Values estimated by a neural network for possibly hypothetical materials (not calculations):

a-S61Ga27As12; ML-r2SCAN+rVV10 (remark: a learned potential made the glass); Young's modulus E: 29.0 GPa
Fe46B33Ga15Si6 amorphous alloy; ML-DFT (r2SCAN) (remark: a learned potential made the glass; the modulus is about 15% above a fully relaxed glass's); Young's modulus E: 177 GPa
a-Se44Si28Ga19S9; ML-r2SCAN+rVV10 (remark: a learned potential made the glass); Young's modulus E: 34.4 GPa
amorphous Hf50In43Co7 oxynitride with 50% N; ML-r2SCAN+rVV10 (remark: a learned potential made the glass); Young's modulus E: 128 GPa
amorphous Mg51Cu29Si16K4 oxide; ML-r2SCAN+rVV10 (remark: a learned potential made the glass); Young's modulus E: 96 GPa
Co66B20Y14 amorphous alloy; ML-DFT (r2SCAN) (remark: a learned potential made the glass; the modulus is about 15% above a fully relaxed glass's); Young's modulus E: 128 GPa
amorphous Al39Ga21Zn21Si19 oxide; ML-r2SCAN+rVV10 (remark: a learned potential made the glass); Young's modulus E: 106 GPa
Ni55La28Ta17 amorphous alloy; ML-DFT (r2SCAN) (remark: a learned potential made the glass; the modulus is about 15% above a fully relaxed glass's); Young's modulus E: 58 GPa
a-GeO2–Ga2O3–In2O3 (68.4 mol% GeO2, 23.7 mol% Ga2O3, 7.9 mol% In2O3); ML-r2SCAN+rVV10 (remark: a learned potential made the glass); Young's modulus E: 81 GPa
a-Ta2O5–Nb2O5–Y2O3–Ga2O3 (35 mol% Ta2O5, 35 mol% Nb2O5, 15 mol% Y2O3, 15 mol% Ga2O3); ML-r2SCAN+rVV10 (remark: a learned potential made the glass); Young's modulus E: 84 GPa
a-SrO-CaO-MgO (molar ratio 69:19:12); ML-r2SCAN+rVV10 (remark: a learned potential made the glass); Young's modulus E: 58 GPa
a-Ta2O5–Ga2O3–BaO (45.9 mol% Ta2O5, 37.6 mol% Ga2O3, 16.5 mol% BaO); ML-r2SCAN+rVV10 (remark: a learned potential made the glass); Young's modulus E: 82 GPa
a-TiO2-ZrO2-SnO2-HfO2 (molar ratio 55:26:10:9); ML-r2SCAN+rVV10 (remark: a learned potential made the glass); Young's modulus E: 130 GPa
amorphous Ga51Se39Si10; ML-r2SCAN+rVV10 (remark: a learned potential made the glass); Young's modulus E: 59 GPa
a-Ge0.51Nb0.25Ba0.24O1.37N0.34; ML-r2SCAN+rVV10 (remark: a learned potential made the glass); Young's modulus E: 64 GPa
Fe73Si15B12 amorphous alloy; ML-DFT (r2SCAN) (remark: a learned potential made the glass; the modulus is about 15% above a fully relaxed glass's); Young's modulus E: 166 GPa
a-Al0.74Sc0.26O0.95N0.37; ML-r2SCAN+rVV10 (remark: a learned potential made the glass); Young's modulus E: 163 GPa
amorphous Fe52B21Hf9Mg18; ML-DFT (r2SCAN) (remark: a learned potential made the glass; the modulus is about 15% above a fully relaxed glass's); Young's modulus E: 121 GPa
amorphous Mo48La47Ca5 oxynitride with 58% N; ML-r2SCAN+rVV10 (remark: a learned potential made the glass); Young's modulus E: 84 GPa
Fe64Hf21Ge15 amorphous alloy; ML-DFT (r2SCAN) (remark: a learned potential made the glass; the modulus is about 15% above a fully relaxed glass's); Young's modulus E: 125 GPa
a-HfO2–Al2O3–ZrO2 (44 mol% HfO2, 19 mol% Al2O3, 36.9 mol% ZrO2); ML-r2SCAN+rVV10 (remark: a learned potential made the glass); Young's modulus E: 147 GPa
amorphous Ag38Zn36Ga26 oxide; ML-r2SCAN+rVV10 (remark: a learned potential made the glass); Young's modulus E: 76 GPa
a-SnO2-ZnO-Ga2O3 (molar ratio 86:10.4:3.6); ML-r2SCAN+rVV10 (remark: a learned potential made the glass); Young's modulus E: 127 GPa
amorphous Se43Ga5Te52; ML-r2SCAN+rVV10 (remark: a learned potential made the glass); Young's modulus E: 18.2 GPa
a-Si0.67Al0.21B0.12O1.02N0.55; ML-r2SCAN+rVV10 (remark: a learned potential made the glass); Young's modulus E: 128 GPa
amorphous Ge22P16Se60Te2; ML-r2SCAN+rVV10 (remark: a learned potential made the glass); Young's modulus E: 16.1 GPa
a-Ta2O5–La2O3–ZrO2 (39.8 mol% Ta2O5, 29.7 mol% La2O3, 30.5 mol% ZrO2); ML-r2SCAN+rVV10 (remark: a learned potential made the glass); Young's modulus E: 94 GPa
a-B0.66Si0.34O0.73N0.62; ML-r2SCAN+rVV10 (remark: a learned potential made the glass); Young's modulus E: 86 GPa
a-Ta2O5–Al2O3–MgO (59.6 mol% Ta2O5, 23.9 mol% Al2O3, 16.5 mol% MgO); ML-r2SCAN+rVV10 (remark: a learned potential made the glass); Young's modulus E: 101 GPa
a-Co47B25P20Ga8; ML-DFT (r2SCAN) (remark: a learned potential made the glass; the modulus is about 15% above a fully relaxed glass's); Young's modulus E: 174 GPa
amorphous Hf45La30Al25 oxide; ML-r2SCAN+rVV10 (remark: a learned potential made the glass); Young's modulus E: 116 GPa
Fe83B11Mn6 amorphous alloy; ML-DFT (r2SCAN) (remark: a learned potential made the glass; the modulus is about 15% above a fully relaxed glass's); Young's modulus E: 152 GPa